Machine-learning estimates, not calculations

At the ML-hybrid DFT (HSE06) level, Lu on Si's site next to interstitial H in α-quartz SiO2 [P3221] (remark: shallow levels aren't counted) shows a (0/2−) charge transition level above the VBM of 6.44 eV.
According to ML-predicted DFT (r2SCAN), La migration by the interstitial mechanism in SiGe [F-43m] (ordered zinc-blende, charge +3) has a migration barrier of 1.75 eV.